README: all listed values are machine-learned estimates of what the stated method would give and should not be cited as calculations or measurements. Some random noise has been added.

At the ML-DFT-HSE06 level, the pairing energy for neutral pair from neutral constituents (> 0 is attractive) for As on Ga's site next to Ge on Zn's site in InGaZnO4 (P2/m, an ordered alloy) is 1.0 eV.
At the ML-DFT-HSE06 level, the Eb for neutral defects (energy cost of separating the pair) for Mo on Ti's site next to interstitial Na in rutile TiO2 (P42/mnm) is 2.26 eV.
The binding energy Eb (positive = bound) for neutral pair from neutral constituents that ML-DFT-HSE06 assigns to a Pt interstitial defect next to a Ru interstitial defect (Pt_i–Ru_i) in zinc-blende ZnTe is 1.0 eV.
The ML-DFT-HSE06 number for the association energy for neutral defects (isolated defects minus complex) of Au on Ti's site next to Se on O's site in rutile TiO2 (P42/mnm) is 1.9 eV.
For the niobium-vacancy pair (Nb_{B}–V_{B}) in zinc-blende BAs, we find the ML-DFT-HSE06 pairing energy for neutral pair from neutral constituents (> 0 is attractive) to be 2.7 eV.
Evaluating the pairing energy for neutral pair from neutral constituents (isolated defects minus complex) for the V_P–Ag_i complex in zinc-blende InP (F-43m) with ML-DFT-HSE06 gives 1.4 eV.
For a single S atom replacing Mo in the first coordination shell of a single N adatom in 1L MoTe2 (remark: all defects neutral), the defect-defect binding energy expected from ML-DFT-HSE06 is about 0.7 eV.
For the E_b for neutral pair from neutral constituents (positive if bound) for an O_i-Zr_i pair in alpha-quartz SiO2 (P3221, #154), the ML-DFT-HSE06 value is 6.6 eV.
We consider a complex of a P-for-O substitution and a B interstitial defect (P_{O}–B_{i}) in anatase titanium(IV) oxide (I41/amd), for which the ML-DFT-HSE06 binding energy (positive if they attract) (between neutral defects) is 2.01 eV.
Our ML-DFT-HSE06 estimate of the pair binding energy (positive = bound) for neutral defects for C on O's site next to S on O's site in MgO (Fm-3m) is 0.28 eV.
System: zinc on the silicon site adjacent to a tantalum interstitial defect in β-silicon nitride; functional: ML-DFT-HSE06; complex binding energy (energy cost of separating the pair) for neutral pair from neutral constituents: 5.7 eV.
With the ML-DFT-HSE06 functional, the neutral complex binding energy for Si on the S sublattice adjacent to O substituting for S in 1L WS2 works out to 0.4 eV.
For reference, the ML-DFT-HSE06 pair binding energy for neutral pair from neutral constituents (energy cost of separating the pair) for the N$_{O}$–Se$_{O}$ complex in m-HfO$_{2}$ is 0.2 eV.
When Si on O's site next to interstitial Ta in β-Ga2O3 (C2/m) is treated with ML-DFT-HSE06, the complex binding energy (positive means attraction) for neutral defects is 1.6 eV.
With the ML-DFT-HSE06 functional, the complex binding energy (neutral defects, positive = bound) for Al on Ga's site next to Si on Zn's site in InGaZnO4 (P2/m, an ordered alloy) works out to about 0.63 eV.
ML-DFT-HSE06 predicts the complex binding energy (> 0 is attractive) for neutral pair from neutral constituents for the Mo_i–Nb_i center in C-type Y2O3 to be about 0.78 eV.
As for a carbon interstitial defect complexed with antimony replacing nitrogen in beta-Si3N4, the binding energy (positive if they attract) (between neutral defects) with ML-DFT-HSE06 comes out at 0.74 eV.
